Estimates, from a fitted model

ML-estimated volume per atom [Å³]
LiSr5Nb4O15 13.00
TbCeAs2O8 13.65
CsNi2S3 23.8
K2SbTeO4F3 16.57
Ca2CeReO6 13.15
orthorhombic C6H12O2PtS3 [P212121] 10.93
CsInSe2O6 17.23
NaAl3H8 11.03